Task: estimate the ML-DFT (r2SCAN) result for GaSrNaCl3F3 (space group Immm).
Answer: bulk modulus B 39.7 GPa